Estimates, from a fitted model

Columns: ML-estimated band gap energy [electronvolts]; ML-estimated melting temperature [K]; ML-estimated high-frequency relative permittivity; ML-estimated static dielectric constant; ML-estimated Debye temperature Θ_D [K]
Tb2Se3 is 1.77 1941 8.6 20 239
LiAuI3.96Br0.04 is 1.10 598 8.1 11 124
Cs2Na0.1Ag0.9IBr2 is 3.53 747 3.14 6.7 112
LiLa(CO3)2 (Pmc21, No. 26) is 6.63 1227 2.94 9 438
Al2Zr2O7 is 5.39 2247 3.97 22 719
BaY3AgS6 is 2.30 1769 5.8 14 277
KZn2ScBr2O3 is 5.20 1253 3.01 7.5 238
Ga0.08SSn0.92 is 1.15 969 12.1 33 223
KNa3DyCr3Te8 is 0.60 1174 8.5 14 195
Ba3Sc2Ge3O12 is 4.87 1941 3.44 13 431
CsYb(CO3)2 is 4.00 1251 2.73 7.9 291
MgTi4Mn6O10F10 is 2.97 1373 3.48 15 489
Ba3BeF19Gd3Na2 is 8.69 1203 2.22 9 311
AlBa3K5O16Y6 is 5.09 1908 3.39 15 394
NaCs1.96Rb0.04ScI6 is 3.00 898 3.58 7.4 121
GaAs0.92P0.08 (F-43m) is 1.49 1392 10.8 13 349
LaMg3Sb3 is 0.49 1334 11.6 21 255
Li0.4Na0.6FeO2 is 2.01 1413 4.46 16 540
Bi2MnFeO6 is 1.62 1338 6.7 43 308
Na2Be0.01Mg0.99F4 (I4/mmm, No. 139) is 10.57 1184 1.74 6.1 496
Sb2Se2.51O0.49 is 1.12 818 15.3 90 184
Yb4Si3Se9F6 is 2.06 1305 4.87 12 216
B6As0.96P0.04 is 3.35 2275 6.9 7.6 1004
Rb7Pr0.06Au4.94O2 is 1.47 870 4.26 9 125
Na0.6Li0.4Ta3Te2O12 is 4.07 1407 4.33 35 336
O6SeSr2Zn is 3.85 1557 3.74 15 420
Fe1.85Ni0.15O3 is 2.11 1681 6.3 21 575
NdFe4NO10 is 1.98 1489 4.96 18 456
LaPrS3 is 2.18 1943 7.0 21 287
In8S2.76Te12.24 (C2/c, No. 15) is 1.10 923 10.8 22 164
Cr0.7In0.3SbSe3 is 0.72 999 13.9 43 201
GaSb0.22P0.78 is 1.77 1391 10.1 12 386